Predictions of a model fitted to DFT for possibly hypothetical materials (not simulated directly).

Crystal; Space group; Method; K0 [GPa]
Li2PtAl2; P-3m1; ML-r2SCAN; 72
BaLi3O; P-4m2; ML-r2SCAN; 21
Pb3Fe10SiO20; C2/m; ML-r2SCAN+U; 100
RhPSe; P213; ML-r2SCAN+rVV10; 163